ML-r2SCAN predicts that largely disordered BeZr/a-Al2O3 (remark: a learned potential made the glass) has a W_sep (unrelaxed) of 3.91 J/m^2. ML-r2SCAN predicts that crystalline NiMoC2/a-ZrO2 (remark: a learned potential made the glass) has a W_sep (unrelaxed) of 1.70 J/m^2. ML-r2SCAN predicts that Be3Ti/a-SiO2 (remark: a learned potential made the glass) has a W_sep (unrelaxed) of 2.53 J/m^2. ML-r2SCAN gives Pt3W/a-ZrO2 (remark: a learned potential made the glass) a W_sep (unrelaxed) of 1.92 J/m^2. ML-r2SCAN gives crystalline W3SiN4/a-ZrO2 (remark: a learned potential made the glass) a W_sep (unrelaxed) of 2.00 J/m^2. ML-r2SCAN predicts that crystalline W3Y on amorphous HfSiO4 (remark: a learned potential made the glass) has a W_sep (unrelaxed) of 2.84 J/m^2. ML-r2SCAN gives crystalline Ti3SrN4 on amorphous Al2O3 (remark: a learned potential made the glass) a W_sep (unrelaxed) of 1.53 J/m^2. ML-r2SCAN gives Ru3Lu/a-HfO2 (remark: a learned potential made the glass) a W_sep (unrelaxed) of 3.29 J/m^2. ML-r2SCAN gives crystalline NbAlN2/a-HfO2 (remark: a learned potential made the glass) a W_sep (unrelaxed) of 2.95 J/m^2. ML-r2SCAN gives crystalline Co3RuN4 on amorphous HfSiO4 with 7 O/nm² between them (remark: a learned potential made the glass) a W_sep (unrelaxed) of 1.61 J/m^2. ML-r2SCAN predicts that crystalline Zr3Hf on amorphous HfSiO4 with 7 O/nm² between them (remark: a learned potential made the glass) has a W_sep (unrelaxed) of 1.92 J/m^2. ML-r2SCAN gives Zn3Al on amorphous SiO2 (remark: a learned potential made the glass) a W_sep (unrelaxed) of 0.32 J/m^2. ML-r2SCAN gives CoCu/a-SiO2 (remark: a learned potential made the glass) a W_sep (unrelaxed) of 0.50 J/m^2. ML-r2SCAN gives Tl3Rh/a-Al2O3 (remark: a learned potential made the glass) a W_sep (unrelaxed) of 0.29 J/m^2. ML-r2SCAN gives BaW on amorphous ZrO2 (remark: a learned potential made the glass) a W_sep (unrelaxed) of 2.58 J/m^2. ML-r2SCAN predicts that largely disordered Zn3Zr/a-HfO2, interfacial oxygen 7 nm⁻² (remark: a learned potential made the glass) has a W_sep (unrelaxed) of 3.88 J/m^2. ML-r2SCAN gives crystalline RuZrC2 on amorphous ZrO2 with 2 O/nm² between them (remark: a learned potential made the glass) a W_sep (unrelaxed) of 3.81 J/m^2. ML-r2SCAN predicts that largely disordered Sr3Al/a-ZrO2, interfacial oxygen 4.5 nm⁻² (remark: a learned potential made the glass) has a W_sep (unrelaxed) of 3.45 J/m^2. ML-r2SCAN gives Ti3Sn/a-Al2O3, interfacial oxygen 4.5 nm⁻² (remark: a learned potential made the glass) a W_sep (unrelaxed) of 2.35 J/m^2. ML-r2SCAN gives crystalline HfV/a-ZrO2, interfacial oxygen 7 nm⁻² (remark: a learned potential made the glass) a W_sep (unrelaxed) of 3.44 J/m^2. ML-r2SCAN predicts that HfRh on amorphous SiO2 (remark: a learned potential made the glass) has a W_sep (unrelaxed) of 2.16 J/m^2. ML-r2SCAN predicts that crystalline Zr3ScN4/a-Al2O3, interfacial oxygen 4.5 nm⁻² (remark: a learned potential made the glass) has a W_sep (unrelaxed) of 4.44 J/m^2. ML-r2SCAN gives Ru3Hf/a-ZrO2, interfacial oxygen 4.5 nm⁻² (remark: a learned potential made the glass) a W_sep (unrelaxed) of 3.70 J/m^2. ML-r2SCAN predicts that crystalline NbScC2/a-Al2O3 (remark: a learned potential made the glass) has a W_sep (unrelaxed) of 2.09 J/m^2.